A fitted model's guesses for known or invented materials

| formula | symmetry | method | ρλ product along the best axis [×10⁻¹⁶ Ω m²] |
|---|---|---|---|
| La2TiTa3Ge4 | P-4m2 | ML-r2SCAN meta-GGA | 18.7 |
| tetragonal Y10BiPd4Ru6Au3 | P4/mmm, #123 | ML-r2SCAN meta-GGA | 16.4 |
| tetragonal MgRhCo2 | P4/mmm, #123 | ML-r2SCAN meta-GGA | 9.6 |
| Ga7Cu6Ir2Pd3 | P1 | ML-r2SCAN+rVV10 | 13.7 |